Surrogate-model predictions for possibly hypothetical materials (not first-principles results).

Crystal, Symmetry, Functional, Vibrational free energy at 1000 K [meV/atom]
Cl6SnW, "C2/c, no. 15", ML-r²SCAN+U+rVV10, -442
PbVSi2O6, R3, ML-r²SCAN+U, -180
Dy3InS7Zn, "P63, no. 173", ML-r2SCAN, -382
B6Mn3Rh20, "Fm-3m, no. 225", ML-r2SCAN, -327